# Machine-learning estimates for possibly hypothetical materials (not calculations)

crystal & space group & method & heat of formation [eV atom⁻¹] \\
\hline
monoclinic Li$_3$BeC$_2$ & #8 & ML-r2SCAN & 0.0 \\